Surrogate-model predictions

surrogate r²SCAN+rVV10 run on Pm-3m NbRh3(100) on Pm-3m Na3OCl(100) (remark: this method failed a lab check: work of separation) finished: work of separation = 2.04 J/m^2
surrogate r²SCAN+rVV10 run on Pm-3m HoRh(111) on Fm-3m Th(111) finished: work of separation = 3.22 J/m^2
surrogate r²SCAN+rVV10 run on Fm-3m PrH2(110) on C2/c ZrMo2O8(001) (remark: this method failed a lab check: work of separation) finished: work of separation = 1.89 J/m^2
surrogate r²SCAN+rVV10 run on orthorhombic PdP₂O₆ (210) covered by cubic NiAl (110) (remark: this method failed a lab check: work of separation) finished: work of separation = 1.55 J/m^2
surrogate r²SCAN+rVV10 run on P21/m HfSe3(001) on F-43m ZnTe(110) finished: work of separation = 0.21 J/m^2
surrogate r²SCAN+rVV10 run on orthorhombic FeSe₂ (001) covered by hexagonal Zr (0001) (remark: this method failed a lab check: work of separation) finished: work of separation = 3.49 J/m^2
surrogate r²SCAN+rVV10 run on cubic Co₂MnSi (110) covered by fcc Cu (111) finished: work of separation = 3.46 J/m^2
surrogate r²SCAN+rVV10 run on hexagonal SrPd₅ (0001) covered by face-centered cubic Pb (111) finished: work of separation = 2.73 J/m^2